Machine-learning estimates, not calculations

At the estimated r²SCAN+rVV10 level, loellingite FeAs2(010) on cubic SiGe(110) shows an ideal work of separation (W_sep) of 1.4 J/m2.